Estimates, from a fitted model

For each compound: ML-estimated bandgap [eV]; ML-estimated total thermal conductivity [W/(m K)]; ML-estimated energy of formation [eV/atom]; ML-estimated atomic volume Ω [Å³]
Rb9TbTl3SiF25: 5.00, 0.73, -2.91, 18.2
Cs0.2Rb0.8PPbO4: 4.29, 1.1, -2.22, 17.2
Nd3Ag9Ge2Te6Se7: 0.91, 0.29, -0.69, 26
Na6LaB3O9: 5.18, 1.8, -2.57, 12.3
CdAgScTe3: 0.90, 0.70, -0.74, 29
Ga0.4Gd0.6In3S6: 1.93, 1.1, -0.99, 23
Ba6La3Al3Bi4Te21: 0.82, 0.37, -1.17, 36
Gd0.99Y0.01MnO3: 1.21, 2.7, -2.98, 11.7
Pd3SbO5F: 1.29, 5.5, -1.09, 12.1
As0.2P0.8: 0.28, 11, -0.04, 20
K2Fe2TeSe2: 0.85, 1.6, -0.81, 27
K4N4Ag19: 0.79, 6.7, 0.20, 19.7
Rb4Pb3B6O17: 2.72, 2.3, -2.07, 14.3
BaV3O7: 1.56, 1.8, -2.74, 13.0
Sr2CaWS6: 1.78, 1.1, -1.64, 24
CeV0.75P0.25O4: 2.30, 2.7, -3.25, 13.9
CuH6N2Cl1.98Br0.02: 3.10, 1.2, -0.49, 11.0
KH2(ClO3)3: 7.97, 1.3, -0.50, 14.2
CeS0.99Se0.01F: 2.06, 2.4, -3.34, 18.6
InSb0.53As0.47: 0.12, 7.8, -0.20, 31
KTa3Zn2O10: 3.91, 1.7, -2.69, 13.5
Zr0.8Hf0.2SbIr: 1.83, 6.1, -1.03, 20
Sn0.56Ca0.44Se: 1.23, 1.1, -1.20, 27
NbO0.89Cl0.3N0.7: 1.44, 7.0, -1.97, 13.8